Formula  Symmetry  Case  Theory  Remark  Result
La<sub>x</sub>Y<sub>1−x</sub>LuO<sub>3</sub> (x = 0.5)/KNbO<sub>3</sub> heterojunction on Sr<sub>0.5</sub>Pb<sub>0.5</sub>Sn<sub>0.75</sub>Ti<sub>0.25</sub>O<sub>3</sub>(001)  -  -  an ML model of a dielectric-dependent hybrid with spin–orbit coupling  this method failed a lab check  conduction band offset ΔE<sub>c</sub> (positive if lower in the first layer) -3.87 eV
orthorhombic SnTi<sub>3</sub>Sr<sub>2</sub>Ba<sub>6</sub>O<sub>20</sub>  P2<sub>1</sub>2<sub>1</sub>2<sub>1</sub>  (101) facet  ML-DFT-r2SCAN  -  valence band maximum below the vacuum level 4.17 eV